Formula	Symmetry	System	Theory	Remark	Result
LuBiCl6	R-3	-	ML-HSE06	-	predicted energy band gap 4.84 eV
Ga6AlAcBaGeO15	C2/c, No. 15	-	ML-r2SCAN	-	predicted energy band gap 3.67 eV
PaCsH2Cl8	C2/m, No. 12	-	ML-r²SCAN+rVV10	-	effective mass of electrons 29 m_e
β-AlGaO3/β-AlIn0.5Ga0.5O3 on β-In0.25Ga1.75O3(010)	-	-	an ML model of a dielectric-dependent hybrid + SOC	this method failed a lab check	conduction band offset (β-AlIn0.5Ga0.5O3 relative to β-AlGaO3) -0.91 eV
Mo78Si14Cu8 amorphous alloy (2.681 g/cc)	-	-	ML-r²SCAN+rVV10	a learned potential made the glass	tensile modulus 232 GPa
a-Si0.65Zr0.35O0.86N0.76	-	-	ML-r²SCAN with HSE06's shift	a learned potential made the glass; this method failed a lab check	predicted Tauc gap 3.71 eV
intermetallic Ca8In2Ga	Ama2, No. 40	(110) surface	ML-r²SCAN+rVV10	-	E_vac − E_F 2.81 eV
Rh(001) in contact with HfGeO4(112)	-	-	ML-r²SCAN+rVV10	this method failed a lab check	W_sep 2.05 J m⁻²
a-Si0.5Mg0.26Sc0.24O1.3N0.21	-	-	ML-r2SCAN	a learned potential made the glass	predicted bandgap with tail states 3.52 eV
amorphous W23Sb3Se74	-	-	ML-r²SCAN+rVV10	a learned potential made the glass	formation energy -0.38 eV/atom
a-ZnO-SnO2-WO3-In2O3 (molar ratio 73.2:16.5:7.2:3.1)	-	-	ML-r2SCAN	a learned potential made the glass	static dielectric constant 14.9
molybdenum terbium carbide (Mo2TbC2)	R-3m, No. 166	(01-15) surface	ML-r2SCAN	-	E_vac − E_F 3.61 eV
SrEr4MgZn4	Fddd	-	ML-r2SCAN	-	G 31.8 GPa
magnesium calcium molybdenum oxide (Mg2CaMoO6)	Fm-3m, No. 225	(110) surface	ML-r²SCAN+rVV10	-	E_surf 1.08 J m⁻²
intermetallic Al2AgAu	P4/mmm, No. 123	-	ML-HSE06	-	predicted energy band gap 0.00 eV
Re in Al at 450 K	-	-	ML-r2SCAN	-	GB segregation free energy -0.30 eV